# Values estimated by a neural network for known or invented materials (not calculations)

ML-DFT (r2SCAN) run on cubic Sr3Zn4Sn4 (space group I-43m) finished: estimated E_g = 0.00 eV
ML-DFT (r2SCAN) run on YAsO4 (space group P-4m2) finished: estimated E_g = 4.74 eV
ML-r2SCAN+rVV10 run on triclinic C5H6N2O5 (space group P-1) finished: estimated E_g = 2.91 eV
ML-DFT (r2SCAN) run on tetragonal SrMgAlSn2 (space group I-4m2) finished: estimated E_g = 0.00 eV